Task: estimate the ML model of the study of adsorption in HSE06 (starting from r2SCAN's structures) result for SrNb₃Se₆(10-11) (P6₃/mcm).
Answer: ΔE_ads(CO) at the HSE06 level -1.5 eV

Task: estimate the ML-RPBE result for La₇C₂Bi₃(010) (Cmmm).
Answer: *OOH adsorption energy ΔE from RPBE 1.9 eV

Task: estimate the ML-r²SCAN result for Y₃Mg₂Pd₃(001) (Cmcm).
Answer: r2SCAN Ead(NH₃) -1.0 eV

Q: What does ML-RPBE give for La₂In(001) (Pnma)?
A: The E_ads(N) from RPBE is -2.3 eV.

Task: estimate the ML-RPBE result for Ni₅Si₃(0001) (P6₃/mcm).
Answer: *CO adsorption energy ΔE from RPBE -1.4 eV

Q: What does ML-RPBE give for RuK₃O₄(221) (Pm-3n)?
A: The *OH adsorption energy ΔE from RPBE is 0.1 eV.

Q: What does ML-RPBE give for Ag₃Ga₆Al(10-12) (P-3m1)?
A: The E_ads(O) from RPBE is -0.4 eV.

Task: estimate the ML-RPBE result for RbV₂As₂(110) (I4/mmm).
Answer: E_ads(H) from RPBE -0.1 eV

Q: What does an ML model of the study of adsorption in HSE06+D4 (starting from r2SCAN's structures) give for the (10-14) surface of Cu2Cd2O5 (R-3m)?
A: The E_ads of OH (HSE06+D4) is 1.1 eV.

Task: estimate the ML-r²SCAN result for HoTi₂Zn₄(001) (I4/mmm).
Answer: energy of hydrogen adsorption with the regularized-restored SCAN (r²SCAN) functional -0.7 eV

Q: What does ML-RPBE give for SrNiGa(11-21) (P-62m)?
A: The E_ads(N) from RPBE is -0.3 eV.

Q: What does ML-RPBE give for WCo₂Pt(116) (I-4m2)?
A: The E_ads(C) from RPBE is 1.6 eV.

Task: estimate the ML model of the study of adsorption in HSE06 (starting from r2SCAN's structures) result for B₃CrV₄O₁₆(100) (C2).
Answer: ΔE_ads(OH) at the HSE06 level 1.5 eV

Q: What does an ML model of the study of adsorption in HSE06 (starting from r2SCAN's structures) give for the (11-23) surface of Y6OsO12 (R-3)?
A: The hydrogen adsorption energy calculated with the HSE06 hybrid functional is -1.4 eV.

Task: estimate the ML model of the study of adsorption in HSE06+D4 (starting from r2SCAN's structures) result for Co₂ZnSn(110) (Fm-3m).
Answer: ΔE_ads of S (HSE06-D4) -2.2 eV

Q: What does ML-r²SCAN give for Rh₄Pt₅(114) (I4/mmm)?
A: The energy of chlorine adsorption with the regularized-restored SCAN (r²SCAN) functional is -1.2 eV.